- LaRh3 on Ge(111): ML-r²SCAN interface energy E_int -0.75 J/m2
- TbRbS2 (R-3m, no. 166), Tb_Rb: ML-r2SCAN+rVV10 with HSE06 band edges (remark: further charges may be stable; 4f levels left out) transition level ε(0/+) measured from the VBM 3.07 eV